Surrogate-model predictions

Compound & Symmetry & System & Method & Remark & Result \\
\hline
HfZrO4 & Pc & Ga on Hf's site next to Ge on Zr's site, an ordered alloy & ML-HSE06 & shallow levels aren't counted & (0/+) defect level above the top of the valence band 0.74 eV \\
zircon-type hafnium silicate & - & complex of Ni at an interstitial site and a Nb dopant on a Si site & ML-HSE06 & shallow levels aren't counted & (-/0) defect level above the top of the valence band 5.47 eV \\
hexagonal lanthanum oxide & - & complex of an O interstitial and a Na dopant on a La site & ML-predicted HSE06 & shallow levels aren't counted & (0/+) defect level above the top of the valence band 0.75 eV \\
HfO2 & Pca21 & In on Hf's site next to interstitial Hf & ML-estimated HSE06 & shallow levels aren't counted & (2+/3+) defect level above the top of the valence band 3.95 eV \\
InGaZnO4 & P2/m & Mg on In's site next to Nb on Zn's site, an ordered alloy & ML-HSE06 & shallow levels aren't counted & (+/2+) defect level above the top of the valence band 2.45 eV \\
zincblende indium phosphide & - & complex of a P antisite on the In site and a Ga dopant on a P site & ML-estimated HSE06 & shallow levels aren't counted & (+/2+) defect level above the top of the valence band 0.3 eV \\
alpha-gallium nitride & - & complex of a Ga interstitial and Fe at an interstitial site & ML-estimated HSE06 & shallow levels aren't counted & (3+/4+) defect level above the top of the valence band 0.95 eV \\
cubic zinc telluride & - & complex of N at an interstitial site and Li at an interstitial site & surrogate HSE06 & shallow levels aren't counted & (0/+) defect level above the top of the valence band 0.09 eV \\
α-quartz SiO2 & P3221 & C on O's site next to Na on Si's site & estimated HSE06 & shallow levels aren't counted & (+/2+) defect level above the top of the valence band 2.5 eV \\
Cu2O & Pn-3m & C on O's site next to K on Cu's site & ML-estimated HSE06 & shallow levels aren't counted & (-/0) defect level above the top of the valence band 1.07 eV \\
cubic yttrium oxide & Ia-3, No. 206 & complex of N at an interstitial site and H at an interstitial site & surrogate HSE06 & shallow levels aren't counted & (4-/2-) defect level above the top of the valence band 4.8 eV \\
α-alumina & - & complex of Li at an interstitial site and a Si dopant on an O site & ML-predicted HSE06 & shallow levels aren't counted & (0/+) defect level above the top of the valence band 3.78 eV \\
diamond cubic silicon & - & complex of Be at an interstitial site and Pd on a lattice site & estimated HSE06 & shallow levels aren't counted & (-/0) defect level above the top of the valence band 0.91 eV \\
4H-SiC & P63mc & Cl on C's site next to interstitial N & ML-estimated HSE06 & shallow levels aren't counted & (+/2+) defect level above the top of the valence band 1.99 eV \\
zinc-blende SiGe & F-43m & Br on Ge's site next to P on Si's site, an ordered alloy & ML-HSE06 & shallow levels aren't counted & (+/2+) defect level above the top of the valence band 0.6 eV \\
monoclinic gallium oxide & - & complex of a Ti dopant on a Ga site and a Mo dopant on a Ga site & ML-HSE06 & shallow levels aren't counted & (3+/4+) defect level above the top of the valence band 1.04 eV \\